Estimates, from a fitted model

Table. ML-estimated fusion temperature [K].
Ga$_2$B | 716
KAg$_2$(NH$_2$)$_3$ | 501
I$_3$N | 306
Gd$_2$PdH$_4$ (No. 139) | 1217
NbC$_{0.6525}$O$_{0.2175}$ | 2838
Na0.25Ag0.75SeCN | 527
CeO | 2909
SbI5 (P63/mmc) | 425
LuBr$_3$ (No. 12) | 1193
CaGa$_2$Si$_2$O$_8$ | 1748
Ca$_9$Gd$_3$Nb$_7$O$_{31}$ | 2005
YbCo$_3$ | 1367
Rb$_{1.91}$Cs$_{0.09}$TeBr$_6$ (No. 225) | 975
TbAsS (No. 62) | 1926
Ir(SO$_4$)$_2$ | 735
Lu$_2$Sn$_{17}$ | 667